Surrogate-model predictions

Formula  Space group  System  Functional  Remark  Result
AlN  -  substitutional Li impurity at the Al site complexed with a substitutional In impurity at the Al site  ML-predicted hybrid DFT (HSE06)  -  binding energy (positive if they attract) (In_Al(0) + Li_Al(+1) → In_Al–Li_Al(+1)) 0.05 eV
Y₂O₃  Ia3̄  interstitial vanadium diffusion, bixbyite, q = +3  estimated DFT (r2SCAN)  -  migration barrier 1.92 eV
zinc-blende GaAs  F-43m  P on Ga's site next to a vacancy of As  estimated hybrid DFT (HSE06)  -  binding energy (positive if they attract) (P_Ga(0) + v_As(-1) → P_Ga–v_As(-1)) 1.29 eV
monoclinic ZrO₂  P2₁/c  Ni interstitial complexed with a substitutional F impurity at the O site  ML-predicted hybrid DFT (HSE06)  -  binding energy (positive if they attract) (Fermi level at mid-gap) -0.16 eV
bixbyite In₂O₃  -  substitutional Hf impurity at the In site complexed with a substitutional Cu impurity at the In site  estimated hybrid DFT (HSE06)  -  binding energy (positive if they attract) (Fermi level at the host's own trapped hole's level) -0.18 eV
wurtzite GaN  P63mc  Cl on N's site next to interstitial H  ML-estimated hybrid DFT (HSE06)  -  binding energy (positive if they attract) (Fermi level at the conduction band's bottom) 1.4 eV
Si  -  substitutional In dopant complexed with a substitutional Ag dopant  ML-estimated hybrid DFT (HSE06)  -  binding energy (positive if they attract) (between neutral defects) 1.4 eV
cuprite (Cu₂O)  -  Li interstitial complexed with the H interstitial  surrogate hybrid DFT (HSE06)  -  binding energy (positive if they attract) (H_i(0) + Li_i(+1) → H_i–Li_i(+1)) 0.17 eV
ZnO  -  Na interstitial complexed with a substitutional Mo impurity at the Zn site  ML-predicted hybrid DFT (HSE06)  shallow levels aren't counted  transition level above valence band (+3/+2) 1.37 eV
4H-SiC  P6₃mc  substitutional Al impurity at the Si site complexed with a substitutional Al impurity at the Si site  ML-estimated hybrid DFT (HSE06)  -  binding energy (positive if they attract) (Fermi level at the conduction band's bottom) -0.52 eV
ZnTe  F-43m  Li on Zn's site next to interstitial Ni  ML-hybrid DFT (HSE06)  shallow levels aren't counted  transition level above valence band (+1/0) 0.55 eV
sinoite (Si₂N₂O)  -  Li interstitial complexed with a substitutional Zr impurity at the Si site  ML-estimated hybrid DFT (HSE06)  shallow levels aren't counted  transition level above valence band (+1/-1) 4.58 eV
alpha-Al₂O₃  R3̄c  Ni interstitial complexed with a substitutional Fe impurity at the Al site  ML-estimated hybrid DFT (HSE06)  shallow levels aren't counted  transition level above valence band (-2/-3) 7.97 eV
alpha-quartz SiO2  P3221  Sc on Si's site next to interstitial O  estimated hybrid DFT (HSE06)  shallow levels aren't counted  transition level above valence band (-1/-2) 5.08 eV
α-quartz GeO₂  P3₁21  substitutional Si impurity at the Ge site complexed with a substitutional Al impurity at the Ge site  surrogate hybrid DFT (HSE06)  shallow levels aren't counted  transition level above valence band (+1/0) 0.58 eV
LiTaO₃  R3c  Arᵢ diffusion, rhombohedral, q = 0  ML-predicted DFT (r2SCAN)  -  migration barrier 1 eV
Ge  Fd-3m  Au migration by the interstitial mechanism, diamond-cubic, charge -1  ML-DFT (r2SCAN)  -  migration barrier 0.5 eV
2H-WS2  P63/mmc  Ca on W's site next to Ta on W's site  ML-predicted hybrid DFT (HSE06)  -  binding energy (positive if they attract) (Fermi level at mid-gap) -0.5 eV
InGaZnO₄  P2/m  substitutional Y impurity at the In site complexed with a substitutional Na impurity at the Zn site, an ordered alloy  surrogate hybrid DFT (HSE06)  -  binding energy (positive if they attract) (Fermi level at the valence band's top) 0.09 eV
zircon-type ZrSiO₄  -  Na interstitial complexed with a substitutional Ta impurity at the Si site  ML-hybrid DFT (HSE06)  -  binding energy (positive if they attract) (Fermi level at the valence band's top) -0.14 eV
β-Ga2O3  C2/m  Ba on Ga's site next to interstitial Mn  surrogate hybrid DFT (HSE06)  shallow levels aren't counted  transition level above valence band (0/-1) 4.03 eV
La₂O₃  P3̄m1  Te–vacancy pair moving on the O sublattice, hexagonal, q = 0  ML-predicted DFT (r2SCAN)  -  migration barrier 3.19 eV
alpha-SnO  P4/nmm  N interstitial complexed with a substitutional Si impurity at the Sn site  ML-estimated hybrid DFT (HSE06)  -  binding energy (positive if they attract) (between neutral defects) 0.78 eV
C  Fd-3m  O migration by the interstitial mechanism, diamond-cubic, charge -2  surrogate hybrid DFT (HSE06)  -  migration barrier 4.3 eV
hafnon (HfSiO₄)  -  substitutional Zr impurity at the Si site complexed with a substitutional Mn impurity at the Hf site  ML-hybrid DFT (HSE06)  -  binding energy (positive if they attract) (Mn_Hf(-2) + Zr_Si(-1) → Mn_Hf–Zr_Si(-3)) 0.4 eV
cubic Sc₂O₃  Ia3̄  substitutional Zr impurity at the Sc site complexed with a substitutional Sb impurity at the Sc site  surrogate hybrid DFT (HSE06)  -  binding energy (positive if they attract) (Sb_Sc(0) + Zr_Sc(+1) → Sb_Sc–Zr_Sc(+1)) 0.16 eV
hexagonal BN  -  F interstitial complexed with the Co interstitial  ML-estimated hybrid DFT (HSE06)  shallow levels aren't counted  transition level below conduction band (+1/0) 3.01 eV
HfO₂  Pca2₁  Yᵢ diffusion, polar orthorhombic, q = +3  ML-DFT (r2SCAN)  -  migration barrier 2.51 eV
HfZrO₄  Pc  N interstitial complexed with a substitutional Sc impurity at the Hf site, an ordered alloy  ML-estimated hybrid DFT (HSE06)  shallow levels aren't counted  transition level above valence band (0/-2) 2.81 eV
ZnS  F-43m  As migration by the interstitial mechanism, zinc-blende, charge 0  surrogate DFT (r2SCAN)  -  migration barrier 0.65 eV
rutile SnO₂  -  substitutional F impurity at the O site complexed with a substitutional As impurity at the Sn site  ML-estimated hybrid DFT (HSE06)  -  binding energy (positive if they attract) (Fermi level at mid-gap) -0.23 eV
CuAu-I ordered InGaAs₂  P4̄m2  substitutional Si impurity at the Ga site complexed with a substitutional Cu impurity at the In site, an ordered alloy  surrogate hybrid DFT (HSE06)  shallow levels aren't counted  transition level below conduction band (0/-1) 0.52 eV